Estimates for ideal, clean interfaces

compound  functional  remark  result
Ba3SnO (110)/NdRhO3 (100)  ML-estimated r²SCAN+rVV10  this method failed a lab check: work of separation  separation work 1.99 J/m2
Hf5Ge3 (10-10)/Mg (10-10)  ML-estimated r²SCAN+rVV10  -  separation work 2.44 J/m2
Pt (110)/Bi12SiO20 (110)  ML-estimated r²SCAN+rVV10  this method failed a lab check: work of separation  separation work 1.54 J/m2
Fm-3m Na2Te(111) on R-3m Ca2AsI(0001)  ML-estimated r²SCAN+rVV10  -  separation work 0.16 J/m2
PtCoO2 (0001)/Ti3Ge (101)  ML-estimated r²SCAN+rVV10  -  separation work 6.62 J/m2
ZnCr2O4 (100)/PdSe2 (001)  ML-estimated r²SCAN+rVV10  -  separation work 0.58 J/m2
NiMnSb (100)/LaOCl (001)  ML-estimated r²SCAN+rVV10  this method failed a lab check: work of separation  separation work 0.77 J/m2
Pm-3m PaIr3(111) on Pnnm RuP2(010)  ML-estimated r²SCAN+rVV10  this method failed a lab check: work of separation  separation work 4.05 J/m2
YGa2 (11-20)/K2PtCl4 (100)  ML-estimated r²SCAN+rVV10  this method failed a lab check: work of separation  separation work 0.36 J/m2
MgSe (100)/KNiF3 (100)  ML-estimated r²SCAN+rVV10  -  separation work 0.75 J/m2
LaRh2 (110)/Ba3In2O6 (001)  ML-estimated r²SCAN+rVV10  this method failed a lab check: work of separation  separation work 1.41 J/m2
P63/mmc AuSn(0001) on Pm-3m Ni3Si(111)  ML-estimated r²SCAN+rVV10  -  separation work 2.62 J/m2
BaO (100)/SrBi2Ta2O9 (100)  ML-estimated r²SCAN+rVV10  -  separation work 1.31 J/m2
Tc (10-11)/TiB (101)  ML-estimated r²SCAN+rVV10  -  separation work 5.06 J/m2
TiB2 (0001)/TlSbTe2 (11-20)  ML-estimated r²SCAN+rVV10  this method failed a lab check: work of separation  separation work 2.63 J/m2
HfRu (110)/PtSn2 (110)  ML-estimated r²SCAN+rVV10  -  separation work 3.39 J/m2
Au (001)/CrB-type TaB (111)  ML-estimated r²SCAN+rVV10  this method has passed no lab check, and failed one on pairs that react  ideal work of separation (W_sep) 3.3 J/m2
Ti (0001)/Sr-terminated orthorhombic perovskite-type SrSnO3 (010)  ML-estimated r²SCAN+rVV10  this method failed a lab check: a work of adhesion's change between two substrates  ideal work of separation (W_sep) 1.84 J/m2
Ta2GaC (0001)/ZnGa2O4 (111)  ML-estimated r²SCAN+rVV10  this method failed a lab check: work of separation  separation work 3.69 J/m2
Hf3Al3C5 (0001)/cubic ZrO2 (111)  ML-estimated r²SCAN+rVV10  this method failed a lab check: work of separation  separation work 2.44 J/m2
WB (001)/SrAu2O4 (112)  ML-estimated r²SCAN+rVV10  this method failed a lab check: work of separation  separation work 3 J/m2
Pm-3n V3Ge(100) on I-43d Cu15Si4(100)  ML-estimated r²SCAN+rVV10  -  separation work 3.72 J/m2
CoGe2 (110)/Ta4AlC3 (0001)  ML-estimated r²SCAN+rVV10  -  separation work 4.42 J/m2
KSmS2 (0001)/InSe (0001) [P63/mmc]  ML-estimated r²SCAN+rVV10  -  separation work 0.24 J/m2